However they are worded, all statements below give machine-learned estimates of the named method's results, not calculations or measurements. Some random noise has been added.

Applied to the Cu₃Au(111)/Co-terminated CoSi(111) interface after the addition of 7.0 aluminum atoms per square nanometre (remark: not checked against measurements), ML-estimated DFT (r2SCAN) gives the relaxed work of separation (impurity left on the energetically preferred surface) as 2.35 J/m^2.
At the ML-estimated hybrid DFT (HSE06) level, the E_bind (isolated defects minus complex) for neutral pair from neutral constituents for zirconium in an interstitial position paired with aluminum in an interstitial position in C (Fd3̄m, No. 227) is 4.8 eV.
For the segregation energy per atom (most stable interface position minus a position inside the semiconductor) for an interstitial chromium atom in the interfacial region of Au/Ge(111) (remark: an idealized interface), the ML-estimated DFT (r2SCAN) value is -1.7 eV.
Based on ML-estimated hybrid DFT (HSE06), the E_bind (isolated defects minus complex) for neutral pair from neutral constituents for the Mg_Si-Ta_i associate in diamond cubic Si is estimated at 1.7 eV.
Estimated segregation energy (dopant energy at the best interface site minus that inside the semiconductor) for interstitial sulfur at the interface of Yb on Ge(111) (remark: an idealized interface) (ML-estimated DFT (r2SCAN)): about -3.9 eV.
Turning to a nearest-neighbor C_i–F_i pair in monoclinic ZrO2 (P21/c), the ML-estimated hybrid DFT (HSE06) binding energy (positive if they attract) (between neutral defects) amounts to 2.60 eV.
For a system consisting of a film of In(101) on V-terminated VB₂(0001) with 8.6e14 atoms/cm² of hydrogen at the interface (remark: this method has passed no lab check, and failed one on pairs that react), the ML-estimated r2SCAN+rVV10 interfacial work of separation is about 1.7 J/m^2.
ML-estimated r2SCAN+rVV10 work of separation (relaxed separated slabs minus the joined interface, per unit area, with the impurity on its preferred side) for the interface between Pd(111) and C-terminated WC(0001) containing boron at a coverage of 1/2 ML (remark: this method has passed no lab check, and failed one on pairs that react): about 2.25 J/m^2.
Estimated interface segregation energy for an interstitial boron atom placed at the TiPt₃-on-Si(100) interface (remark: an idealized interface) (ML-estimated DFT (r2SCAN)): -2.6 eV.
ML-estimated r2SCAN+rVV10 puts the relaxed work of separation (cost per unit area of detaching the film, with the impurity on the more favourable face) for the Cr(110)-on-tungsten carbide-type TaN(10-10) interface carrying a sheet density of 1.1e15 boron atoms per cm² (remark: this method has passed no lab check, and failed one on pairs that react) at 2.4 J/m^2.
